Estimated by a model fitted to DFT

With ML-r²SCAN+rVV10, we obtain for the tantalum digermanide (0001)/Pd2B(101) interface a work of separation of 2.76 J/m².
With ML-r²SCAN+rVV10, we obtain for the YCo5(10-10)/Mo3B2(100) interface a work of separation of 5.19 J/m².
With ML-r²SCAN+rVV10, we obtain for Pm-3m NbIr3(100) on Fd-3m C(100) (remark: this method failed a lab check: work of separation) a work of separation of 5.97 J/m².
Calculations on Pm-3m ThTe(110) on Pnma NdRhO3(100) with ML-r²SCAN+rVV10 (remark: this method failed a lab check: work of separation) yield a work of separation of 4.02 J/m².
Calculations on the thorium tetrachloride (001)/gold(I) iodide (001) interface with ML-r²SCAN+rVV10 yield a work of separation of 0.17 J/m².
With ML-r²SCAN+rVV10, we obtain for the VNi3(101)/Hf5Te4(100) interface a work of separation of 2.07 J/m².
With ML-r²SCAN+rVV10, we obtain for the silver(100)/zirconium silicon selenide (001) interface a work of separation of 0.85 J/m².
With ML-r²SCAN+rVV10, we obtain for zirconium(0001) on top of zirconium carbide (110) (remark: this method has passed no lab check, and failed one on pairs that react) a work of separation of 4.54 J/m².
With ML-r²SCAN+rVV10, we obtain for the LaPd3(110)/SrBi2O4(100) interface (remark: this method failed a lab check: work of separation) a work of separation of 1.23 J/m².
With ML-r²SCAN+rVV10, we obtain for the potassium tetrafluoroaluminate (001)/K2PtS2(001) interface a work of separation of 0.77 J/m².
Calculations on the tungsten ditelluride (001)/nickel monosilicide (111) interface with ML-r²SCAN+rVV10 yield a work of separation of 1.11 J/m².
Calculations on nickel(001) on top of Sr-terminated strontium zirconate (010) with ML-r²SCAN+rVV10 (remark: this method failed a lab check: a work of adhesion's change between two substrates) yield a work of separation of 1.45 J/m².